orthorhombic V₆MnRu₅ (Ibam) by ML-r²SCAN → intensity reflection coefficient at 450 nm 61.9 %
tetragonal MgPd₂Pt (P4/mmm) by ML-r²SCAN → intensity reflection coefficient at 450 nm 60.3 %